Surrogate-model predictions for known or invented materials

ML-r2SCAN+rVV10 predicts that SnSr₅Se₆ in C2/m has a hole effective mass of 2.68 mₑ.

ML-r2SCAN predicts that MnPt6Al in P4/mmm has a predicted energy gap of 0.00 eV.

ML-r2SCAN gives IrOsW₂Sb₂ in P2₁/m a formation energy of 0.07 eV per atom.

ML-HSE06 + spin-orbit coupling gives the junction between In₀.₇₅Ga₀.₂₅As₀.₃₁₂₅P₀.₆₈₇₅ and In₀.₈₇₅Ga₀.₁₂₅As₀.₄₃₇₅P₀.₅₆₂₅ on a (110) InAs₀.₅₆₂₅P₀.₄₃₇₅ substrate (remark: this method failed a lab check) a ΔE_v (In₀.₇₅Ga₀.₂₅As₀.₃₁₂₅P₀.₆₈₇₅ relative to In₀.₈₇₅Ga₀.₁₂₅As₀.₄₃₇₅P₀.₅₆₂₅) of 0.01 eV.

ML-r2SCAN predicts that AlZn₂CuSe₄ in I4̄2m (remark: without LO-TO splitting) has a highest optical phonon frequency at Γ of 352 cm⁻¹.

ML-HSE06 + spin-orbit coupling gives the junction between GaAs₁₋ₓPₓ (x = 0.0625) and InP on a (001) Al₀.₈₁₂₅Ga₀.₁₈₇₅P substrate (remark: this method failed a lab check) a ΔE_c (InP relative to GaAs₀.₉₃₇₅P₀.₀₆₂₅) of -0.43 eV.

ML-r2SCAN+rVV10 with HSE06 band edges gives Pnnm CaBr2(110) on P3221 SiO2(01-11), fit 4 a ΔE_v (CaBr₂ relative to SiO₂) of 2.10 eV.

ML-r2SCAN with HSE06 band edges predicts that O replacing N (O(N)) in HfSrN₂ in R3̄m (in the growth environment that most promotes this defect) (remark: further charges may be stable) has a defect formation energy E^f for a mid-gap Fermi level of -0.75 eV.

ML-r2SCAN predicts that the (110) surface of Ru₂Sr₂Ge₂N in C2/m has a WF of 2.91 eV.

ML-HSE06 + spin-orbit coupling predicts that the junction between InₓAl₁₋ₓAs (x = 0.0625) and GaP on a (001) InP substrate (remark: this method failed a lab check) has a ΔE_v (In₀.₀₆₂₅Al₀.₉₃₇₅As relative to GaP) of -0.32 eV.

ML-r2SCAN+U+rVV10 gives the (110) surface of LiCaO2 in C2/m a VBM depth below vacuum of 4.14 eV.

ML-r2SCAN+rVV10 with HSE06 band edges predicts that tetragonal ZnF₂(110) deposited on cubic Ba₂MgWO₆(100) has a ΔE_v (ZnF₂ relative to Ba₂MgWO₆) of -1.83 eV.

ML-r2SCAN+rVV10 predicts that the (010) surface of Cs2BeSnTe4 in Fddd (from the bulk band edges) has a VBM depth below vacuum of 4.48 eV.

ML-r2SCAN with hybrid band edges predicts that amorphous Ta0.8Si0.2O2.06N0.23 on Si (remark: a learned potential made the glass; this method failed a lab check) has an electron injection barrier of 0.58 eV.

ML-r2SCAN predicts that Co₂Sc₂Ge₂C in C2/m has a rigidity modulus of 71 GPa.

ML-DD-RSH-CAM gives Li replacing Cd (Li(Cd)) in CdAg₂SiSe₄ in I4̄ (remark: further charges may be stable) a (0/-) thermodynamic transition level above the valence band edge of 0.12 eV.